Surrogate-model predictions for possibly hypothetical materials (not simulated directly)

When a (100)-oriented surface of C₂MnY₂ (Pnma, orthorhombic) is calculated with ML-DFT (r2SCAN), the work function φ is 3.2 eV.
We ran ML-DFT (r2SCAN) on Cu<sub>2</sub>FeHf (Fm-3m) and found that its heat of formation is 0.0 eV per atom.
When monolayer GeSe on graphite is calculated with ML-r2SCAN+rVV10 with HSE06 band edges (remark: this method failed a lab check), the Schottky barrier to the conduction band is 1.4 eV.
We ran ML-r2SCAN+rVV10 on the (111) surface of Cs2Te (Fm-3m) (from the bulk band edges) and found that its valence band maximum below the vacuum level is 3.1 eV.
We ran ML-DFT (r2SCAN) on amorphous Y<sub>28.1</sub>Si<sub>9.9</sub>O<sub>62</sub> (remark: a learned potential made the glass) and found that its formation energy per atom (ΔE<sub>f</sub>) is -3.5 eV per atom.
We ran ML-RPBE on the (0001) surface of Ta2Ti (P-3m1) and found that its C adsorption energy (RPBE) is 0.5 eV.
When Hf<sub>20</sub>Si<sub>12</sub>B (P2/m) is calculated with ML-r2SCAN, quasi-harmonic to first order, the average linear CTE at 300 K (r2SCAN) is 7 ppm/°C.
We ran ML-r2SCAN+rVV10 on R-3m Al4C3(0001) on Fd-3m LiZn(111) (remark: this method failed a lab check) and found that its work of separation W<sub>sep</sub> is 1.0 J m-2.
When SnBa<sub>3</sub>Te (Pnma) is calculated with ML-r2SCAN+rVV10, the lattice contribution to the thermal conductivity at 300 K (directional average, single isotope per element, r2SCAN + BTE) is 0.8 W m-1 K-1.
When the Au(111)–antifluorite-structured Li<sub>2</sub>O(110) interface is calculated with ML-r2SCAN+rVV10 with HSE06 band edges, the Schottky barrier to the conduction band is 4.3 eV.
When a (110)-oriented BeCdTe<sub>2</sub> surface (I-42d) (from the bulk band edges) is calculated with ML-hybrid DFT (HSE06), the valence band maximum below the vacuum level is 5.7 eV.
We ran ML-r2SCAN+rVV10 on Mg<sub>2</sub>SiTe<sub>4</sub> (Pnma) and found that its bulk elastic modulus is 39 GPa.